Estimates for ideal, clean interfaces

We ran ML-r²SCAN+rVV10 on Os(0001) in contact with BaO(001) (remark: this method failed a lab check: a work of adhesion's change between two substrates) and found that its work of separation is 0.9 J/m^2. We ran ML-r²SCAN+rVV10 on Ni3Si(100) [Pm-3m] on a SmRh(100) [Pm-3m] substrate and found that its work of separation is 4.6 J/m^2. When YMg(100) [Pm-3m] on a V2B3(010) [Cmcm] substrate is calculated with ML-r²SCAN+rVV10, the work of separation is 2.7 J/m^2. We ran ML-r²SCAN+rVV10 on W(100) [Pm-3n] on a LuRh2(100) [Fd-3m] substrate and found that its work of separation is 5.9 J/m^2. We ran ML-r²SCAN+rVV10 on MnIr(112) [P4/mmm] on a ZrTe2(0001) [P-3m1] substrate and found that its work of separation is 1.4 J/m^2. We ran ML-r²SCAN+rVV10 on P63/mmc Mg(0001) on Fd-3m Pd13Te3(111) and found that its work of separation is 3.3 J/m^2. When VTc(110) [Pm-3m] on a NiB(111) [Cmcm] substrate is calculated with ML-r²SCAN+rVV10, the work of separation is 5 J/m^2. When YB4(100) [P4/mbm] on a CuAu(110) [P4/mmm] substrate is calculated with ML-r²SCAN+rVV10, the work of separation is 2.7 J/m^2. We ran ML-r²SCAN+rVV10 on Al(001) in contact with rutile-structured TiO2(101) (remark: this method failed a lab check: a work of adhesion's change between two substrates) and found that its work of separation is 1.4 J/m^2. When CaCd2Sb2(0001) [P-3m1] on a RbYS2(10-14) [R-3m] substrate is calculated with ML-r²SCAN+rVV10, the work of separation is 0.6 J/m^2. When CoAl(110) [Pm-3m] on a GaAs(111)B [F-43m] substrate is calculated with ML-r²SCAN+rVV10 (remark: this method failed a lab check: work of separation), the work of separation is 2 J/m^2. We ran ML-r²SCAN+rVV10 on TiAl(101) [P4/mmm] on a ZnPdF6(01-12) [R-3] substrate (remark: this method failed a lab check: work of separation) and found that its work of separation is 5.9 J/m^2. We ran ML-r²SCAN+rVV10 on Re(0001) [P63/mmc] on a CaTi2O4(001) [Cmcm] substrate and found that its work of separation is 2.5 J/m^2. We ran ML-r²SCAN+rVV10 on Ag(111) on CaF2(110) (fluorite structure) (remark: this method failed a lab check: a work of adhesion's change between two substrates) and found that its work of separation is 0.5 J/m^2. We ran ML-r²SCAN+rVV10 on Fd-3m LiGa(110) on Fm-3m CoSi2(110) and found that its work of separation is 2.2 J/m^2. We ran ML-r²SCAN+rVV10 on Hf(0001) in contact with La2SiO5(−101) (remark: this method failed a lab check: a work of adhesion's change between two substrates) and found that its work of separation is 1.6 J/m^2. When FeCo(110) [Pm-3m] on a PdSe2(001) [Pbca] substrate is calculated with ML-r²SCAN+rVV10 (remark: this method failed a lab check: work of separation), the work of separation is 1.8 J/m^2. We ran ML-r²SCAN+rVV10 on Ce(111) in contact with CaWO4(112) (remark: this method failed a lab check: a work of adhesion's change between two substrates) and found that its work of separation is 1.4 J/m^2. When CdCl2(0001) [R-3m] on a TeO2(110) [P41212] substrate is calculated with ML-r²SCAN+rVV10, the work of separation is 0.2 J/m^2. When SrRuO3(100) [Pnma] on a LaNbO4(010) [C2/c] substrate is calculated with ML-r²SCAN+rVV10 (remark: this method failed a lab check: work of separation), the work of separation is 1.4 J/m^2. We ran ML-r²SCAN+rVV10 on Y2C3(100) [I-43d] on a Co2FeGa(100) [Fm-3m] substrate and found that its work of separation is 2.8 J/m^2. When ScSi(010) [Cmcm] on a WN(10-10) [P-6m2] substrate is calculated with ML-r²SCAN+rVV10, the work of separation is 2.3 J/m^2. We ran ML-r²SCAN+rVV10 on Ac(100) [Fm-3m] on a Nb5B6(010) [Cmmm] substrate and found that its work of separation is 2.4 J/m^2. We ran ML-r²SCAN+rVV10 on In(101) in contact with MgTiO3(0001) (remark: this method failed a lab check: a work of adhesion's change between two substrates) and found that its work of separation is 0.6 J/m^2. When Fm-3m CoSi2(110) on P42/mnm ZnF2(100) is calculated with ML-r²SCAN+rVV10 (remark: this method failed a lab check: work of separation), the work of separation is 1.2 J/m^2. We ran ML-r²SCAN+rVV10 on C2/m Nb2Se(001) on Fm-3m Ag(111) and found that its work of separation is 1.3 J/m^2. We ran ML-r²SCAN+rVV10 on La2O3(0001) [P-3m1] on a K2Te(111) [Fm-3m] substrate and found that its work of separation is 0.3 J/m^2. When Pd3Te2(021) [Cmcm] on a CoGa(110) [Pm-3m] substrate is calculated with ML-r²SCAN+rVV10, the work of separation is 2.2 J/m^2. We ran ML-r²SCAN+rVV10 on Pm-3m LaPd3(110) on I-4 ZnGa2Te4(100) (remark: this method failed a lab check: work of separation) and found that its work of separation is 1.7 J/m^2. We ran ML-r²SCAN+rVV10 on CsF(110) [Fm-3m] on a KZnF3(100) [Pm-3m] substrate and found that its work of separation is 0.6 J/m^2. When MgPd(110) [Pm-3m] on a NbIr3(100) [Pm-3m] substrate is calculated with ML-r²SCAN+rVV10, the work of separation is 3.6 J/m^2. We ran ML-r²SCAN+rVV10 on HfO2(001) [P42/nmc] on a SrHfO3(010) [Pnma] substrate and found that its work of separation is 1.9 J/m^2.